These calculated values have been blurred a little, so none is exact.

[approximate r2SCAN meta-GGA] The unrelaxed W_ad for the crystalline Ir3Pd/a-ZrO2 interface (remark: a learned potential made the glass) is 1.4 J m-2.
We report the approximate r2SCAN+rVV10 with HSE06 band edges VBO (bottom layer relative to the top layer) for the ZrNBr/WS2 vdW heterojunction (remark: this method failed a lab check: barrier for holes) as 1.26 eV.
For V2C(010) [Pbcn]/MgAl2Se4(0001) [R-3m] (remark: this method failed a lab check: a barrier's change between two metals on one substrate), the approximate r2SCAN+rVV10 with HSE06 band edges Φ_Bp is about 2.21 eV.
The (1+/2+) CTL above the VBM that approximate PBE0 assigns to C on B's site next to Si on B's site in h-BN (P63/mmc) is 2.95 eV.
